compound & space group & system & functional & remark & result \\
\hline
Na2CaPbBr6 & Pnna & - & ML-r²SCAN+rVV10 & - & shear modulus 10.0 GPa \\
a-SiO2–Al2O3–TiO2 (82 mol% SiO2, 12.4 mol% Al2O3, 5.6 mol% TiO2) & - & - & an ML model of a learned potential & - & density 2.28 g/cm³ \\
Ca6NbVCoSn26 & Amm2 & - & ML-r2SCAN & - & formation energy -0.22 eV/atom \\
C-terminated Ti3AlC(111) covered by Sn(100) & - & - & ML-r²SCAN+rVV10 & this method failed a lab check & work of separation 2.23 J/m² \\
Ba2La2O5 & P-3m1 & - & ML-r²SCAN+rVV10 & - & shear modulus 33.1 GPa \\
(111)-oriented ordered Mg3As1.5P0.5 surface & Ia-3 & from the bulk band edges & ML-r²SCAN+rVV10 & - & ionization potential 4.45 eV \\
(110)-oriented Hf3Pt surface & Pm-3n & - & ML-r²SCAN+rVV10 & - & surface energy 2.25 J/m2 \\
KBr(001) covered by Pd(111) & - & - & ML-r²SCAN+rVV10 & this method failed a lab check & work of separation 0.62 J/m² \\
Bi3Nb3TeO14 & R3 & - & ML-r2SCAN & - & static dielectric constant 60.7 \\
amorphous Sb31Ga5Se64 & - & - & ML-r²SCAN+rVV10 & a learned potential made the glass & Young's modulus 20.5 GPa \\
Ca3ZnO4 & Cmmm & N dopant on an O site (NO) & ML-HSE06 & further charges may be stable & transition level above valence band (0/-1) 2.00 eV \\
film of cubic VIr3(110) on cubic ScSb(100), fit 2 & - & - & ML-r²SCAN+rVV10 & this method failed a lab check & work of separation 3.24 J/m² \\
CaLa4Y & P4/mmm & - & ML-r2SCAN & - & shear modulus 15.4 GPa \\
K2Ba2GaGe2 & R-3m & - & ML-r2SCAN & - & shear modulus 5.1 GPa \\
(100)-oriented Ca2Sn5PtO10 surface & Aem2 & - & ML-r2SCAN & - & surface energy 0.57 J/m2 \\
In3CuTe3As4S & P4/nmm & - & ML-r²SCAN+D4 & - & estimated band gap 0.00 eV \\
bilayer MoGa2Se4 & - & - & ML-r²SCAN+rVV10 & this method failed a lab check & work of separation 0.284 J/m² \\
C5H9FN2O3 & P2_12_12_1 & - & ML-r²SCAN+rVV10 & - & shear modulus 8.4 GPa \\
(100)-oriented NH4SbO2 surface & P2_1/c & from the bulk band edges & ML-r²SCAN+rVV10 & - & ionization potential 5.14 eV \\
AgCrF4 & Pmna & - & ML-r²SCAN+U & - & electron effective mass 1.74 m_e \\
graphite-structured C(0001) covered by Ir(001) & - & - & ML-r²SCAN+rVV10 & this method failed a lab check & work of separation 0.63 J/m² \\
ZrPt2 & P6_3/mmc & - & ML-r2SCAN & - & shear modulus 62 GPa \\
orthorhombic ZrGe(001)/monoclinic Ta2O5(100) stack & - & - & ML-r²SCAN+rVV10 with HSE06 band edges & this method failed a lab check & electron barrier 0.41 eV \\
RhSi on top of ZnO(000-1) & - & - & ML-r²SCAN with HSE06 band edges & this method failed a lab check & electron barrier 0.18 eV \\